Rb6La2Y6Si9Se18 (space group P-3m1)
functional: ML-r2SCAN+rVV10
conduction-band effective mass: 0.5 m_0

La3AlCrFeO9 (space group P-4m2)
functional: ML-r²SCAN
shear modulus μ: 94 GPa